Estimates, from a fitted model

For each compound: ML-estimated refraction index; ML-estimated bandgap [electron-volts]; ML-estimated bulk modulus [gigapascals]; ML-estimated thermal conductivity k [W/(m K)]
K₂Sc₆P₂Se₃O₂₁: 1.77 5.0 75 1.93
BaLiP₃O₉: 1.59 7.9 51 1.40
Al₀.₈Ga₀.₂N: 2.13 5.3 204 27.3
Rb₅Li₂TbF₁₀: 1.42 9.3 32.8 0.80
BaZrI₆: 2.35 2.2 13.3 0.483
F₄HoRb: 1.44 10.4 49.2 2.21
Cd(GdS₂)₂: 2.44 2.5 72 2.36
Cr₃NbB₃H₉O₁₆: 1.82 3.2 63 2.82
Ba₃GaSe₄Br: 2.26 2.9 34.4 0.71
rhombohedral KAlC₂N₂ (R3̄): 1.63 4.5 28.7 3.18
K₂Sr₂S₃O₁₂: 1.56 7.6 42.1 1.36
NbCa2FeO6: 2.25 2.0 166 3.12
GdNO₃: 1.87 3.7 77 2.05
Na₂Mg₂O₃: 1.63 5.2 84 6.3
Cs₂KYbF₆: 1.41 5.4 36.1 1.42
Cs₂(OH)₃Br: 1.57 4.8 15.6 0.77